We used a machine-learned model to estimate what the named method would give for every value below; these are not calculations or measurements. Some random noise has been added.

When the Co_i defect at an interface site in the HfSi₂/Ge(001) stack (remark: an idealized interface) is treated with estimated r²SCAN, the segregation energy (minimum dopant energy over interface sites minus its energy within the semiconductor) is -2.87 eV.
Estimated best-site segregation energy for an interface between Y₂In (relaxed from COD 1539401) and Si(001) containing the tin-on-Si substitution (remark: an idealized interface) (estimated r²SCAN): 0.1 eV.
Entry for a single scandium interstitial at the Si(110) face beneath a layer of NbPt₂ (relaxed from COD 1523673) (remark: an idealized interface): estimated r²SCAN best-site segregation energy (interface minus semiconductor interior) = -2.9 eV.
For substitutional gallium on the Ge site at the buried interface of ZrPt₃-covered Ge(110) (remark: an idealized interface), estimated r²SCAN gives the interfacial segregation energy as -0.9 eV.
As for an interstitial scandium atom at the interface that Si(001) forms with YCu₅ (relaxed from COD 2106139) (remark: an idealized interface), the best-site segregation energy with estimated r²SCAN comes out at -2.9 eV.
For the Ni₂In₃/Si(001) interface with an extra vanadium atom between lattice sites (remark: an idealized interface), estimated r²SCAN gives the interface segregation energy (referenced to the dopant inside the semiconductor, negative if the best interface site attracts it) as about -1.4 eV.
